Machine-learning estimates, not calculations

Crystal & Case & Theory & Result \\
\hline
baddeleyite-type hafnium(IV) oxide & Si$_{Hf}$-Cr$_{i}$ & estimated HSE06 hybrid DFT & complex binding energy (positive = bound) for (Si$_{Hf}$-Cr$_{i}$)$^{•}$ from Si$_{Hf}^{×}$ + Cr$_{i}^{•}$ 1.34 eV \\
indium monophosphide & As$_{P}$-Y$_{In}$ & estimated HSE06 hybrid DFT & complex binding energy (positive = bound) for neutral pair from neutral constituents -0.02 eV \\